Within ML-RPBE, the ordered In₀.₇₅Sc₀.₂₅N (210) surface (space group Pmn2₁, No. 31) is found to have an adsorption energy of H by RPBE of -1.0 eV. Within ML-r²SCANh, Sc3GaGe2O10 (space group I-4m2) is found to have a static dielectric constant of 14. the Sn(100)–PbO(001) interface was studied in ML-r²SCAN+rVV10 with HSE06 band edges, where its electron barrier equals 1.0 eV. Within ML-r²SCAN+rVV10, KCu₂AsSe₄ (space group I222, No. 23) is found to have a formation energy of -0.4 eV per atom. Within ML-r²SCAN+rVV10, V(110) on CoSi2(110) (fluorite structure) (remark: this method failed a lab check) is found to have a work of separation of 4.9 J/m². Within ML-r²SCAN, amorphous SiZrAlON (14.6 at.% Si, 12 at.% Zr, 10.9 at.% Al, 48.8 at.% O and 13.8 at.% N) (remark: a learned potential made the glass) is found to have a static dielectric constant of 12. Within ML-r²SCAN, RhSi₃P₂ (space group P1, No. 1) is found to have a shear modulus of 88 GPa. Li_Zn in BaZn₂(PO₄)₂ (space group P2₁/c, No. 14) was studied in ML-r²SCAN with HSE06 band edges (remark: further charges may be stable), where its transition level above valence band (0/-1) equals 1.9 eV. V_Mo in ordered W₀.₅Mo₀.₅S₂ (space group Amm2, No. 38) (at the defect's most favorable μ limit) was studied in ML-r²SCAN+rVV10 with HSE06 band edges (remark: further charges may be stable), where its formation energy with Fermi level in mid gap equals 3.9 eV. Within an ML model of the study of adsorption in HSE06 (starting from r²SCAN's structures), the (110) surface of Sc3TiNi4 (space group P4/mmm) is found to have an adsorption energy of F by HSE06 of -2.4 eV. Within ML-HSE06, the (21-31) surface of MnGeF6 (space group R-3) (from the bulk band edges) is found to have an ionization potential of 9.3 eV. Tm_Zn in ordered Mg₀.₇₅Zn₀.₂₅O (space group Cm, No. 8) (at the defect's most favorable μ limit) was studied in ML-r²SCAN with HSE06 band edges (remark: further charges may be stable), where its formation energy with Fermi level in mid gap equals 0.2 eV.